Surrogate-model predictions

Q: What does ML-estimated r2SCAN+rVV10 give for F-43m AlAs(111)B on Fddd RuAl2(001)?
A: The work of separation is 1.93 J/m².

Task: estimate the ML-estimated r2SCAN+rVV10 result for Fd-3m LaRu2 (100) on top of Pm-3m Ni3Si (100).
Answer: work of separation 3.82 J/m²

Q: What does ML-estimated r2SCAN+rVV10 give for P2_13 PdGa (100) on top of Fm-3m TaN (100)?
A: The work of separation is 2.06 J/m².

Q: What does ML-estimated r2SCAN+rVV10 give for P4/mbm Mo3B2 (201) on top of P4/mbm Hf3Ge2 (110)?
A: The work of separation is 4.35 J/m².

Q: What does ML-estimated r2SCAN+rVV10 give for P-3m1 PtSe2 (0001) on top of Im-3m W (111)?
A: The work of separation is 2.17 J/m².

Task: estimate the ML-estimated r2SCAN+rVV10 result for P-6m2 LiPd(10-10) on Fm-3m PbSe(100) (remark: this method failed a lab check: work of separation).
Answer: work of separation 1.59 J/m²

Q: What does ML-estimated r2SCAN+rVV10 give for a film of Tl (0001) on Y-terminated YB2 (11−21) (remark: this method has passed no lab check, and failed one on pairs that react)?
A: The work of separation is 1.33 J/m².

Q: What does ML-estimated r2SCAN+rVV10 give for R-3m Bi (01-15) on top of Pm-3m SrZrO3 (100) (remark: this method failed a lab check: work of separation)?
A: The work of separation is 0.45 J/m².